1. trigonal Sr3Al2MoO9 (P-3m1), (0001) surface plane: ML-r²SCAN+U ionization potential (IP) 4.95 eV
2. monoclinic BaAgZnF6 (C2): ML-r2SCAN meta-GGA incompressibility 54 GPa
3. a-Si–Al–O–N (35.3 at.% Si, 2.7 at.% Al, 37.3 at.% O and 24.8 at.% N): ML-HSE06 hybrid DFT (remark: a learned potential made the glass) estimated electronic gap counting tail states 4.65 eV
4. orthorhombic yttrium fluoride (101) grown on h-YInO3(10-10): ML-r²SCAN+rVV10 (remark: this method failed a lab check) work of separation per unit area 1.31 J m⁻²
5. Na4Mg4CoPb4 (P-3): ML-HSE06 hybrid DFT estimated band-gap energy 0.00 eV
6. trigonal calcium zinc phosphate (CaZn2(PO4)2) (P-3): ML-r2SCAN meta-GGA isotope-pure κ_ph at T = 300 K, averaged over directions (BTE, r2SCAN) 2.18 W/(m·K)
7. Ca4Hf28Ag8Pd7Pt (P1): ML-r2SCAN meta-GGA incompressibility 104 GPa
8. orthorhombic BaSiN2 (Cmce), H in an interstitial position, in the growth regime where the defect forms most readily: ML-r²SCAN with HSE06 band edges (remark: further charges may be stable) energy of defect formation with the Fermi level at the gap centre 1.59 eV